crystal	space group	system	functional	remark	result
AuZnTa2O6	P4/mmm	-	ML-DFT-PBEsol	-	formation energy per atom -2.02 eV atom⁻¹
amorphous La42Al32Ta15Y11 oxide	-	-	ML-DFT-r2SCAN	a learned potential made the glass	dielectric constant κ (static) 18.6
Ca2Mg2Zn19GaPt5	P3m1	(11-20) surface	ML-r2SCAN+rVV10	-	work function 4.06 eV
SrGa₂O₄ (110) surface	Pnma, #62	from the bulk band edges	ML-DFT-HSE06	-	ionization potential (IP) 7.07 eV
BaTaF₇	Pa-3, #205	Y_Ba center	ML-DFT-HSE06	further charges may be stable	trap level E_t − E_v (0/+) 6.82 eV
LiSm9As13Pd14	Immm	-	ML-DFT-r2SCAN	-	formation energy per atom -1.12 eV atom⁻¹
Sr₂P₂S₆	P2₁/c, #14	V_P center, at the defect's most favorable μ limit	ML-r2SCAN+rVV10 with HSE06 band edges	further charges may be stable	formation energy with the Fermi level at midgap 1.87 eV
CeCo₄Sn₆	I-42m, #121	-	ML-DFT-r2SCAN	-	shear elastic modulus 58 GPa
Cu₂SbS₄	P-42m, #111	-	ML-r2SCAN+rVV10	-	ω_p 2.45 eV
As₁₀Te₃	R-3m, #166	-	ML-DFT-HSE06	-	estimated band gap E_g 0.00 eV
TlCu₂SbO₄	Ama2, #40	-	ML-DD-r2SCANH with spin-orbit coupling	-	estimated band gap E_g 2.61 eV
Li₃La₂YC₆O₁₈	P2₁/c, #14	-	ML-DFT-r2SCAN	-	effective hole mass 6.9 m_0